Estimates for ideal, clean interfaces

estimated r2SCAN+rVV10 run on Sc(0001) on W-ended WC(0001) (tungsten carbide structure) (remark: this method has passed no lab check, and failed one on pairs that react) finished: W_sep = 4.1 J m-2
estimated r2SCAN+rVV10 run on V(110) on KTaO3(110) (cubic perovskite structure) (remark: this method failed a lab check: a work of adhesion's change between two substrates) finished: W_sep = 2.29 J m-2
estimated r2SCAN+rVV10 run on cubic HfRu(100)/cubic MgS(100) junction (remark: this method failed a lab check: work of separation) finished: W_sep = 1.77 J m-2
estimated r2SCAN+rVV10 run on cubic GaAs(110)/tetragonal InGaAs2(112) [zincblende (110)] junction finished: W_sep = 1.61 J m-2
estimated r2SCAN+rVV10 run on P63/mmc NiSb(0001) on F-43m LiZnN(100) (remark: this method failed a lab check: work of separation) finished: W_sep = 1.93 J m-2
estimated r2SCAN+rVV10 run on tetragonal Mn2Au(110)/tetragonal TiSb2(112) junction finished: W_sep = 2.02 J m-2
estimated r2SCAN+rVV10 run on inverse perovskite Ti3InN(111)/orthorhombic BiVO4(001) junction (remark: this method failed a lab check: work of separation) finished: W_sep = 2.99 J m-2
estimated r2SCAN+rVV10 run on NiAl(110)/ZrO2(−111) (baddeleyite type) interface (remark: this method failed a lab check: a work of adhesion's change between two substrates) finished: W_sep = 1.01 J m-2
estimated r2SCAN+rVV10 run on CsCl-type HoRh(100)/trigonal Ac2O3(0001) junction (remark: this method failed a lab check: work of separation) finished: W_sep = 1.69 J m-2
estimated r2SCAN+rVV10 run on cubic perovskite SrMnO3(100)/orthorhombic MoO3(100) junction finished: W_sep = 1.12 J m-2
estimated r2SCAN+rVV10 run on Ag(111) on Sr-ended SrSnO3(010) (orthorhombic perovskite structure) (remark: this method failed a lab check: a work of adhesion's change between two substrates) finished: W_sep = 0.68 J m-2
estimated r2SCAN+rVV10 run on Pm-3m LaSn3(100) on Pa-3 SrN2O6(100) (remark: this method failed a lab check: work of separation) finished: W_sep = 0.92 J m-2
estimated r2SCAN+rVV10 run on cubic Laves phase NdMg2(111)/MoSi2-type OsAl2(001) junction (remark: this method failed a lab check: work of separation) finished: W_sep = 2.57 J m-2
estimated r2SCAN+rVV10 run on orthorhombic HfSi(001)/3C-Ag(111) junction finished: W_sep = 2.28 J m-2
estimated r2SCAN+rVV10 run on rutile-type IrO2(100)/zircon-type HfSiO4(101) junction (remark: this method failed a lab check: work of separation) finished: W_sep = 1.9 J m-2
estimated r2SCAN+rVV10 run on Cmc21 Cs2S3(110) on Fm-3m Li2S(111) finished: W_sep = 0.23 J m-2
estimated r2SCAN+rVV10 run on inverse perovskite Ti3AlN(100)/B2 PrCd(100) junction finished: W_sep = 2.16 J m-2
estimated r2SCAN+rVV10 run on rhombohedral CaGa2As2(10-14)/rhombohedral Fe2O3(01-12) junction finished: W_sep = 0.97 J m-2
estimated r2SCAN+rVV10 run on Sr(001)/GeO2(0001) (quartz type) interface (remark: this method failed a lab check: a work of adhesion's change between two substrates) finished: W_sep = 2.34 J m-2
estimated r2SCAN+rVV10 run on hexagonal K3Bi(10-10)/InSe(0001) [P63/mmc] junction finished: W_sep = 0.28 J m-2
estimated r2SCAN+rVV10 run on MgCu2-type YNi2(111)/hexagonal Al5C3N(0001) junction (remark: this method failed a lab check: work of separation) finished: W_sep = 2.1 J m-2
estimated r2SCAN+rVV10 run on hexagonal NbSe2(0001)/hexagonal MoP(10-11) junction finished: W_sep = 1.72 J m-2
estimated r2SCAN+rVV10 run on cubic Na2Se(110)/orthorhombic CaSnO3(001) junction finished: W_sep = 0.89 J m-2
estimated r2SCAN+rVV10 run on CsCl-type YAg(110)/trigonal Ti3O(0001) junction finished: W_sep = 2.98 J m-2